These calculated values have been blurred a little, so none is exact.

In the case of B for Ge in plane 1 (site 3, with 1 Ti, 2 Ge and 1 Si as neighbours) at a contact of amorphous Ti0.33(Si,Ge)0.67 on Si0.5Ge0.5, sample 2, the ΔE_seg (bulk reference) from approximate r2SCAN (Ansatz, unrelaxed) is 0.60 eV.
The short answer is that the approximate r2SCAN+rVV10 with HSE06 band edges CBO (CuGaO2 relative to TaRuSb) for rhombohedral CuGaO2(01-12) grown on half-Heusler TaRuSb(110) is about -0.58 eV.
Evaluating the (+2/+1) charge transition level above the VBM for a La-for-Hf substitution in monoclinic HfO2 (P21/c) (remark: the host may rearrange around La_Hf(+1); the host may rearrange around La_Hf(+2)) with approximate PBE0 gives about 0.47 eV.
Going by approximate HSE06+SOC, the CBO (In0.125Al0.3125Ga0.5625P relative to AlAs0.0625P0.9375) for the AlAs0.0625P0.9375/In0.125Al0.3125Ga0.5625P heterojunction, coherently strained to (001)-oriented GaP should be 0.41 eV.
Approximate r²SCAN predicts the segregation energy from bulk Si0.75Ge0.25 for an interfacial Pb_Ge or Pb_Si defect in the Si0.75Ge0.25/Si(001) heterostructure (0.84×10¹⁴ per cm²) (remark: the alloy is an ordered stand-in) to be about -0.04 eV.
The table lists the approximate HSE metastable (+2/+1) charge transition level below the CBM for the vacancy-vacancy pair (V_O–V_Si) in Si2N2O (Cmc21) (remark: the host may rearrange around v_O–v_Si(+2); a lower state of v_O–v_Si(+2) may be missing) as 4.15 eV.
As for rhombohedral Ga7Te10(01-12) grown on rhombohedral BaTiO3(11-20), the CBO (Ga7Te10 relative to BaTiO3) with approximate r2SCAN+rVV10 with HSE06 band edges comes out at about 0.39 eV.
Next is Cu_i at the GaAs/Ge(001) heterointerface (0.78×10¹⁴ per cm²) (remark: another sort of site lies lower), where approximate r²SCAN puts the segregation energy relative to bulk germanium at about -0.07 eV.
With approximate r²SCAN, the segregation free energy at grain boundaries (ΔF_seg) for In-doped Ir at 400 K is -0.89 eV.
The total energy with the impurity replacing Ge in the interior of Ge minus that with it at the main interface site for substitutional Bi on Ge or Si sites at the Ge/Si0.25Ge0.75(001) interface (1.59×10¹⁴ per cm²) (remark: the alloy is an ordered stand-in), according to approximate HSE, is 0.0 eV.
The table lists the approximate r²SCAN energy barrier for three-dimensional migration for migration of the vanadium interstitial in ordered zinc-blende SiGe (charge state +2, unpaired electrons: 3) as about 1.53 eV.
[approximate HSE] The binding energy of the complex ((Hf_Si–P_Si)^-3 from Hf_Si^-2 + P_Si^-1, > 0 is attractive) for the Hf-P pair (Hf_Si–P_Si) in beta-Si3N4 (remark: some electrons of Hf_Si(-2) may be the host's own) is 1.42 eV.
This section concerns SiGe with an a-Zr0.7Si0.3O2 overlayer (remark: a learned potential made the glass; this method failed its lab check), whose conduction-band offset ΔEc (Zr0.7Si0.3O2 relative to SiGe) in approximate r2SCAN with hybrid band edges is 2.40 eV.
With approximate HSE, the binding energy of the complex (neutral pair from neutral constituents, > 0 is attractive) for the Bi-Zn pair (Bi_Si–Zn_Si) in diamond cubic Si is about 1.5 eV.
